Surrogate-model predictions

[ML-predicted r²SCAN+rVV10] α-Th (111)/trigonal La2O3 (0001) stack (remark: this method failed a lab check: work of separation): W_sep = 1.28 J m⁻²
[ML-predicted r²SCAN+rVV10] hexagonal La (0001)/triclinic CaGe2O5 (100) stack (remark: this method failed a lab check: work of separation): W_sep = 2.88 J m⁻²
[ML-predicted r²SCAN+rVV10] Ga(010) on Zr-ended Zr2SnC(0001) (211 MAX structure) (remark: this method has passed no lab check, and failed one on pairs that react): W_sep = 3.56 J m⁻²
[ML-predicted r²SCAN+rVV10] Fm-3m TaC(100) on Fm-3m BaTe(100) (remark: this method failed a lab check: work of separation): W_sep = 0.71 J m⁻²